LiF(100) (Fm-3m)/ZnSe(110) (F-43m) heterostructure by ML-r2SCAN+rVV10 with HSE06 band edges -> valence band lineup (LiF measured from ZnSe) -4.2 eV
SiO2 (silicon(IV) oxide) in #136, neutral vacant O site, O-rich by ML-r2SCAN+U -> formation energy E_f 7.2 eV
ordered W0.5Mo0.5Te1.5Se0.5 in #156 by ML-r2SCAN+rVV10 -> mh 0.9 m₀
MoB/Si(001) interface by ML-r2SCAN with HSE06 band edges (remark: this method failed a lab check) -> n-type Schottky barrier 0.6 eV